At the ML-r²SCAN+rVV10 level, NaBTe2 [P-4m2] shows a C33 of 44 GPa.
At the ML-r2SCAN meta-GGA level, Mo2PtAl3 [P63/mmc] shows a C13 of 124 GPa.
According to ML-r2SCAN meta-GGA, Ti3Ta2Ca2 [C2/m] has an average imaginary part of the interband relative permittivity (800–2500 nm) of 39.2.
According to ML-r2SCAN meta-GGA, monoclinic Co₅Mo₆Si₂ [C2/m] has a worst-axis ρ0λ of 24.3 ×10⁻¹⁶ Ω m².
At the ML-r2SCAN meta-GGA level, tetragonal BaCoGe [P4/nmm] shows an interband part of Im ε(ω) at a photon energy of 0.75 eV of 24.5.
At the ML-r2SCAN meta-GGA level, orthorhombic Ir₆Rh₂Te₁₂TiW₃ [Fmm2] shows a Q_LSP (−ε′/ε″) at 633 nm of 0.00.
According to ML-r2SCAN meta-GGA, rhombohedral Cu₈YZr₃ [R3m] has an interband part of Im ε(ω) at a photon energy of 1.25 eV of 36.4.
At the ML-r2SCAN meta-GGA level, orthorhombic Al₁₂LaNi₄RuZn₃ [Cmmm] shows a T_Debye of 505 K.
At the ML-r2SCAN meta-GGA level, Ni2IrSn [Pmmn] shows an energy of cohesion of 5.01 eV per atom.
According to ML-r²SCAN shifted to the HSE06 gap, rhombohedral Ag₂F₂₆Mg₄Te₃ [R3̄] has an index of refraction at 589 nm for light polarized perpendicular to the c-axis of 1.48.
According to ML-r2SCAN meta-GGA, cubic AgIrPtRu₃Zr [F4̄3m] has a r.m.s. Fermi speed of 3.84 ×10⁵ m/s.
According to ML-r2SCAN meta-GGA, HfGa3Si2 [Pmma] has a density of 7.20 g/cm^3.